Estimates, from a fitted model

For each compound: ML-estimated band gap [electron volts]; ML-estimated Debye θ [kelvin]
KH₇RuC₄O₂ = 3.67 290
NaHf₂CdF₁₁ = 7.66 270
Ce₃VO₄ = 0.52 370
rhombohedral Li₂GeTeSe₆ (R3) = 1.65 210
Co₀.₁P₃Pt₀.₉ = 0.56 430
SnAlLaS4 = 2.24 270
SrHf₀.₃Ti₀.₇O₃ = 3.30 500
SbO₂F = 3.57 400
Fe0.14Cr1.86O3 = 2.57 670
FeK3Os6Al5O22 = 0.70 370
PNiH6IO5 = 3.56 290
Hf3Tl8Sn5S20 = 1.56 190
Na₉Y₂P₃S₁₅ = 3.24 290
La₂Pb₄SO₁₀ = 3.34 230
Ba3Ge1.16As1.84Se8 = 1.48 190
Ba₂GdSbSe₅ = 1.76 200
Sn₀.₃₅Te₀.₀₆Pb₀.₉₄Se₀.₆₅ = 0.35 160
Lu₀.₉₉₅Ce₀.₀₀₅AsO₄ = 5.76 430
TiAg₄Te₃S = 1.02 150
Ga0.47Tl1.53S2.05 = 1.58 160
SrTa₂P₂O₁₁ = 4.05 420
As₀.₁₅GaP₀.₈₅ = 2.12 420
Fe₀.₁₅Bi₁.₈₅Te₃ = 0.16 160
BeLiPO₄ = 8.55 720
Bi1.4Tm0.6In4O9 = 3.11 370
Zn₂Sn₂NAs₃ = 0.55 300
orthorhombic SnLu₂Se₄ (Pnma) = 1.33 210
TiBiP₅O₁₆ = 3.47 440
CaSe₀.₈S₀.₂ = 3.94 340
RbBiTe2 = 0.58 160
Sm₀.₇Lu₀.₃VSe₄ = 0.76 210
CsNbMoO₆ = 3.27 300